Estimated by a model fitted to DFT

## RbLuS₂(101̄1)/RbHoSe₂(101̄4)
ML-estimated r²SCAN+rVV10 results
interfacial work of separation: 0.37 J m⁻²

## BiO₂(111̄)/BPO₄(100)
ML-estimated r²SCAN+rVV10 results
interfacial work of separation: 0.21 J m⁻²

## Cu₃Au(100)/BaZrN₂(001)
ML-estimated r²SCAN+rVV10 results
remark: this method failed a lab check: work of separation
interfacial work of separation: 1.06 J m⁻²

## Ni₃C(101̄4)/ScGe(111)
ML-estimated r²SCAN+rVV10 results
interfacial work of separation: 3.35 J m⁻²